Learned estimates of DFT results for known or invented materials (not first-principles results)

Q: What does ML-r²SCAN give for tetragonal TiVAu (I4/mmm)?
A: The ΔEf is -0.3 eV per atom.

Task: estimate the ML-r²SCAN result for a dilute W dopant in cubic Ga (elemental gallium) (Fm-3m).
Answer: solution energy referenced to the solute's elemental chemical potential 1.4 eV

Q: What does ML-r2SCAN+rVV10 give for YCrO₃(110) (Pnma) grown on BaMg₂Sb₂(10-11) (P-3m1) (remark: this method failed a lab check)?
A: The work of separation per unit area is 1.2 J m-2.

Q: What does ML-r²SCAN give for InGaP₂(110) with a MoAl₅ overlayer?
A: The interfacial energy is 1.0 J m-2.